# Machine-learning estimates (not simulated directly)

* monolayer MoSe2/Pb(111) interface: ML-r2SCAN+rVV10 with HSE06 band edges (remark: this method failed a lab check) Schottky barrier height for electrons 0.48 eV
* monolayer antimonene/Ti(10-11) interface: ML-r2SCAN+rVV10 with HSE06 band edges (remark: this method failed a lab check) Schottky barrier height for electrons 1.03 eV
* monolayer MoS2 on RuO2(110): ML-r2SCAN+rVV10 with HSE06 band edges (remark: this method failed a lab check) Schottky barrier height for electrons 1.17 eV
* monolayer ZrSe2/As(01-12) interface: ML-r2SCAN+rVV10 with HSE06 band edges (remark: this method failed a lab check) Schottky barrier height for electrons 0.23 eV
* monolayer TiS3 on Ti2CCl2: ML-r2SCAN+rVV10 with HSE06 band edges (remark: this method failed a lab check) Schottky barrier height for electrons 0.33 eV
* monolayer BiOCl/ZrN(100) interface: ML-r2SCAN+rVV10 with HSE06 band edges (remark: this method failed a lab check) Schottky barrier height for electrons -0.75 eV
* monolayer PtSe2 on Ru(0001): ML-r2SCAN+rVV10 with HSE06 band edges (remark: this method failed a lab check) Schottky barrier height for electrons 1.13 eV
* monolayer GaSe/Rh(100) interface: ML-r2SCAN+rVV10 with HSE06 band edges (remark: this method failed a lab check) Schottky barrier height for electrons 1.09 eV
* monolayer PdSe2 on Sc(0001): ML-r2SCAN+rVV10 with HSE06 band edges (remark: this method failed a lab check) Schottky barrier height for electrons 1.14 eV
* monolayer PtS2/Sb(01-12) interface: ML-r2SCAN+rVV10 with HSE06 band edges (remark: this method failed a lab check) Schottky barrier height for electrons 0.62 eV
* monolayer ZrNCl on PdBi2: ML-r2SCAN+rVV10 with HSE06 band edges (remark: this method failed a lab check) Schottky barrier height for electrons 0.14 eV
* monolayer ZrNCl/Pd(100) interface: ML-r2SCAN+rVV10 with HSE06 band edges (remark: this method failed a lab check) Schottky barrier height for electrons 0.20 eV
* monolayer Bi2Se3/Al(111) interface: ML-r2SCAN+rVV10 with HSE06 band edges (remark: this method failed a lab check) Schottky barrier height for electrons -0.86 eV
* monolayer Sb2Te3/Ni(100) interface: ML-r2SCAN+rVV10 with HSE06 band edges (remark: this method failed a lab check) Schottky barrier height for electrons -0.18 eV
* monolayer WSe2/NiSi2(111) interface: ML-r2SCAN+rVV10 with HSE06 band edges (remark: this method failed a lab check) Schottky barrier height for electrons 0.94 eV